Estimates, from a fitted model

For each compound: ML-estimated band gap [electron volts]; ML-estimated formation energy [eV/atom]
NaPr2Se3Cl = 2.41 -2.09
ZnHg2.76In0.24Se2Cl4 = 2.35 -0.82
Na0.8K0.2F = 10.67 -2.97
Al0.37In0.63P = 2.23 -0.50
TlSrCO3F = 4.40 -2.27
Cd0.9Hg0.1S = 2.07 -0.72
Mn0.91Hg0.09Te = 1.34 -0.50
Rb2TaAg0.98Tl0.02S4 = 2.75 -1.13
CdZr0.15Hf0.85N2 = 2.26 -0.99
CoPS0.5O0.5 = 0.57 -0.89
CdAg2SnS4 = 1.82 -0.43
Na3SBr0.37I0.63 = 3.22 -1.37
Al2As0.75P0.25Sb = 1.64 -0.43
TlHg3Sb1.8As0.2Br3 = 1.61 -0.44
orthorhombic Tl3Cu2S10Bi5 (space group Pnnm, No. 58) = 0.68 -0.36
SrCdSnSe4 = 2.08 -1.03
H3B0.05C0.95S3 = 2.96 -0.07
orthorhombic Rb4Si(PS3)4 (space group Pca21, No. 29) = 3.16 -0.90
LaAuI4Ge2 = 1.91 -0.80
Ge0.2Pb0.93S0.07Se0.8 = 0.59 -0.40
K3NaGe3Se8 = 2.29 -0.84
Nd3AsO7 = 4.61 -3.19
BaSe2.7Rh0.3 = 1.13 -1.31
silver cadmium iodide = 3.06 -0.52